ML-r²SCAN+rVV10 gives orthorhombic YF<sub>3</sub>(101) on a rhombohedral NaN<sub>3</sub>(01-12) substrate (remark: this method failed a lab check) a work of separation of 0.63 J/m². ML-r²SCAN+rVV10 predicts that cubic ScAs(100) on a monoclinic HfZrO<sub>4</sub>(001) [ferroelectric hafnia (100)] substrate (remark: this method failed a lab check) has a work of separation of 1.44 J/m². ML-r²SCAN+rVV10 predicts that cubic Ac(111) on a cubic SrN<sub>2</sub>O<sub>6</sub>(100) substrate (remark: this method failed a lab check) has a work of separation of 4.94 J/m². ML-r²SCAN+rVV10 gives tetragonal Sn(101) on a hexagonal V<sub>2</sub>GaC(0001) substrate (remark: this method failed a lab check) a work of separation of 3.32 J/m².